Estimated by a model fitted to DFT

film of Sb(0001) on TiO2(100) (rutile structure) / estimated r2SCAN+rVV10 (remark: this method failed a lab check: a work of adhesion's change between two substrates) / ideal work of separation (W_sep): 0.28 J/m²
P-3m1 PtTe2(0001) on P63/mcm Sc5Si3(0001) / estimated r2SCAN+rVV10 / separation work: 1.85 J/m²